Gd8Sn3Pb21 (R-3m)
functional: ML-r²SCAN, quasi-harmonic to first order
mean linear thermal expansion coefficient at 300 K from r2SCAN: 17.7 ppm/°C

crystalline HfPt/a-HfO2
functional: ML-DFT-r2SCAN
remark: a learned potential made the glass; this method failed a lab check
metal gate effective work function: 3.70 eV

K2Ir(OH)6(0 0 1) surface (P-1), from the bulk band edges
functional: ML-DFT-HSE06
ionisation energy: 4.15 eV

Sm8ZrPd7Sb16 (I-4m2)
functional: ML-DFT-r2SCAN
rigidity modulus: 34.1 GPa

Hf3Si2 contact to ZnO(000-1)
functional: ML-DFT-r2SCAN
interfacial energy γ: -3.36 J/m²

YSc2N3 (P-3m1), Sc-site Zr (Zr(Sc)), in the growth that favours it most
functional: ML-r²SCAN with HSE06 band edges
remark: further charges may be stable
E_form (E_F at midgap): -0.97 eV

ZnOs2(10-12) surface (P63/mmc)
functional: ML-BEEF-vdW, on RPBE's structures
ΔE_ads of O* (DFT, BEEF-vdW): -0.51 eV

SrPtSb2 (Cmcm)
functional: ML-DFT-r2SCAN
estimated E_g: 0.00 eV